These calculated values have been blurred a little, so none is exact.

With exchange and correlation described by approximate DFT-HSE06, the (0/-) level relative to the valence band maximum for In on Ga's site next to interstitial N in wurtzite GaN (P63mc) (remark: In_Ga–N_i(-1) is lower with its parts further apart) is about 2.28 eV.
As for C substituting for B complexed with a vacancy on the B sublattice ($\mathrm{C_{B}}$–$\mathrm{V_{B}}$) in c-BN, the (+/0) level relative to the valence band maximum with approximate PBE0 comes out at about 1.58 eV.
For the (4-/6-) level relative to the valence band maximum for interstitial N next to interstitial N in monoclinic HfO2 (P21/c) (remark: the host may rearrange around N_i–N_i(-4); N_i–N_i(-4) may not be converged; N_i–N_i(-6) can rearrange into a lower defect; N_i–N_i(-6) is lower with its parts further apart; the host may rearrange around N_i–N_i(-6); N_i–N_i(-6) may not be converged), the approximate PBE0 value is 5.6 eV.
Going by approximate PBE0, the (4+/3+) level relative to the valence band maximum for In substituting for Sn complexed with N substituting for O ($\mathrm{In_{Sn}}$–$\mathrm{N_{O}}$) in cassiterite (SnO$_{2}$) (remark: In_Sn–N_O(+4) may not be converged) should be about 1.16 eV.
Approximate DFT-HSE06 (2+/+) level relative to the valence band maximum for Ga substituting for Mg complexed with a vacancy on the Mg sublattice ($\mathrm{Ga_{Mg}}$–$\mathrm{V_{Mg}}$) in B1 MgO: about 0.01 eV.
Turning to Mg on Zn's site next to W on In's site in InGaZnO4 (P2/m, an ordered alloy), the approximate PBE0 (2+/+) level relative to the valence band maximum amounts to about 3.11 eV.
